1. ZrB$_{11}$Sb$_3$O$_{23}$ (P$\bar{1}$): ML-r2SCAN (remark: without LO-TO splitting) top zone-centre optical mode 1581 cm-1